ML-r2SCAN+rVV10 gives W0.83Y0.1B0.07O2.74 glass (remark: a learned potential made the glass) a formation energy of -2.37 eV/atom.
ML-r2SCAN meta-GGA predicts that Co0.47Ta0.19B0.17Fe0.17 glass (remark: a learned potential made the glass) has a formation energy of -0.02 eV/atom.